Machine-learning estimates, not calculations

estimated DFT (r2SCAN) gives W migration by the vacancy mechanism in SiC (P63mc) (4H, on C's site, paired with a vacancy of C, charge -1) a migration barrier of 3.85 eV.
ML-predicted hybrid DFT (HSE06) gives Sn migration by the interstitial mechanism in Si2N2O (Cmc21) (orthorhombic, charge +2) a migration barrier of 0.95 eV.
ML-hybrid DFT (HSE06) predicts that B on Zr's site next to La on Hf's site in HfZrO4 (Pc) (an ordered alloy) (remark: shallow levels aren't counted) has a transition level above valence band (0/-2) of 1.49 eV.
estimated hybrid DFT (HSE06) gives B on N's site next to La on B's site in h-BN (P63/mmc) (remark: shallow levels aren't counted) a transition level above valence band (-1/-2) of 4.67 eV.
surrogate hybrid DFT (HSE06) gives the Zn_Si–Y_Si center in α-quartz SiO2 (remark: shallow levels aren't counted) a transition level above valence band (-2/-3) of 4.67 eV.
ML-predicted DFT (r2SCAN) predicts that Mn migration by the interstitial mechanism in Cu2O (Pn-3m) (cuprite, charge 0) has a migration barrier of 0.52 eV.
estimated hybrid DFT (HSE06) predicts that the Te_N–Be_Ga center in GaN has a binding energy (positive if they attract) (between neutral defects) of 4.34 eV.
ML-estimated hybrid DFT (HSE06) gives Au on C's site next to interstitial C in C (Fd-3m) (remark: shallow levels aren't counted) a transition level below conduction band (+2/+1) of 5.14 eV.
ML-predicted hybrid DFT (HSE06) predicts that the In_La–C_La center in rhombohedral LaAlO3 (R-3c) (remark: shallow levels aren't counted) has a transition level above valence band (+1/-1) of 3.48 eV.
ML-hybrid DFT (HSE06) gives the Zr_Al–As_N center in AlN a binding energy (positive if they attract) (As_N(+2) + Zr_Al(+1) → As_N–Zr_Al(+3)) of -0.68 eV.
ML-predicted hybrid DFT (HSE06) predicts that the V_Al–Ni_Al center in theta-Al2O3 has a binding energy (positive if they attract) (between neutral defects) of 0.82 eV.
surrogate hybrid DFT (HSE06) predicts that the Y_Si–Cu_Si center in ZrSiO4 (I4_1/amd) (remark: shallow levels aren't counted) has a transition level above valence band (-3/-4) of 4.27 eV.
estimated hybrid DFT (HSE06) predicts that the S_O–La_Hf center in polar orthorhombic HfO2 (Pca2_1) has a binding energy (positive if they attract) (La_Hf(-1) + S_O(-1) → La_Hf–S_O(-2)) of 0.27 eV.
surrogate hybrid DFT (HSE06) gives the Mn_i–Al_Ge center in Ge (remark: shallow levels aren't counted) a transition level above valence band (+1/0) of 0.53 eV.
ML-estimated DFT (r2SCAN) predicts that V_O-mediated Te_O diffusion in hexagonal La2O3 (2+ charge state) has a migration barrier of 2.36 eV.
ML-predicted hybrid DFT (HSE06) predicts that N on O's site next to interstitial Na in cubic Y2O3 (Ia-3) has a binding energy (positive if they attract) (N_O(+2) + Na_i(+1) → N_O–Na_i(+3)) of -0.45 eV.
ML-DFT (r2SCAN) predicts that V_F-mediated N_F diffusion in orthorhombic YF3 (1- charge state) has a migration barrier of 0.88 eV.
surrogate hybrid DFT (HSE06) gives the Li_i–Cu_i center in beta-Ga2O3 (C2/m) a binding energy (positive if they attract) (between neutral defects) of 0.93 eV.
ML-hybrid DFT (HSE06) predicts that migration of the Co interstitial in ordered crystalline InGaZnO4 (neutral charge state) has a migration barrier of 0.42 eV.
ML-estimated hybrid DFT (HSE06) predicts that the Sn_Si–Re_Si center in beta-Si3N4 (P6_3/m) has a binding energy (positive if they attract) (Re_Si(0) + Sn_Si(0) → Re_Si–Sn_Si(0)) of 0.15 eV.
ML-DFT (r2SCAN) gives vacancy-mediated vanadium diffusion on the Cu sublattice in Cu a migration barrier of 0.77 eV.
estimated hybrid DFT (HSE06) gives Pd on Si's site next to Zn on Si's site in diamond cubic Si (Fd-3m) (remark: shallow levels aren't counted) a transition level above valence band (0/-1) of 0.93 eV.
ML-hybrid DFT (HSE06) predicts that the Te_As–P_In center in CuAu-I ordered InGaAs2 (atomically ordered alloy) has a binding energy (positive if they attract) (between neutral defects) of 0.58 eV.
ML-estimated hybrid DFT (HSE06) gives vanadium in an interstitial position adjacent to B replacing In in InP (remark: shallow levels aren't counted) a transition level below conduction band (+2/+1) of 0.63 eV.